{"compound": "P-3m1 SrZn2As2(0001) on I4/mmm Th2N2Te(101)", "method": "ML-r²SCAN+rVV10 with HSE06 band edges", "valence band step from the substrate to the film [eV]": 0.38}
{"compound": "amorphous Ti59Si21Y20 oxide", "method": "ML-DFT-r2SCAN", "remark": "a learned potential made the glass", "formation energy [eV atom⁻¹]": -3.10}
{"compound": "FeSb–a-SiO2 interface", "method": "ML-DFT-r2SCAN", "remark": "a learned potential made the glass", "unrelaxed work of separation [J m-2]": 0.04}
{"compound": "P-3m1 TiSe2(0001) on Fm-3m NaBr(100)", "method": "ML-r²SCAN+rVV10", "remark": "this method failed a lab check", "separation work [J m-2]": 0.23}